Machine-learning estimates, not calculations

Formula & Functional & Remark & Ideal work of separation (W$_{sep}$) [J/m²] \\
\hline
P21/c LaTaO4(001) on R3c ZnSnO3(11-20) & ML-estimated r²SCAN+rVV10 & - & 1.8 \\
Fm-3m NdSe(100) on Fm-3m LuS(100) & ML-estimated r²SCAN+rVV10 & - & 0.8 \\
Fm-3m Al(100) on P63/mmc Ru(0001) & ML-estimated r²SCAN+rVV10 & - & 4.5 \\
P6/mmm YCu$_5$(10-10) on an I4/mmm TaNi$_2$(001) substrate & ML-estimated r²SCAN+rVV10 & - & 3.8 \\
P4/mmm TiAlN$_2$(001) [rock salt (100)] on a Pnnm nickel diantimonide (101) substrate & ML-estimated r²SCAN+rVV10 & - & 1.7 \\
P6/mmm TiB2(10-11) on P21/c Ca3WO6(10-1) & ML-estimated r²SCAN+rVV10 & this method failed a lab check: work of separation & 2 \\
Pnma GdAlO3(110) on Immm CsS(010) & ML-estimated r²SCAN+rVV10 & - & 1 \\
Fm-3m rhodium(100) on a P6/mmm zirconium diboride (11-20) substrate & ML-estimated r²SCAN+rVV10 & - & 5.3 \\
P4$_2$/mnm iridium oxide (110) on a Fm-3m potassium iodide (100) substrate & ML-estimated r²SCAN+rVV10 & this method failed a lab check: work of separation & 0.8 \\
Fm-3m platinum(100) on a P4/mmm NbIr(100) substrate & ML-estimated r²SCAN+rVV10 & - & 5.5 \\
Pnnm platinum digermanide (010) on a R-3c alumina(0001) substrate & ML-estimated r²SCAN+rVV10 & this method failed a lab check: work of separation & 0.7 \\
R-3 barium hexafluorostannate (01-12) on a Fm-3m rubidium bromide (100) substrate & ML-estimated r²SCAN+rVV10 & - & 0.4 \\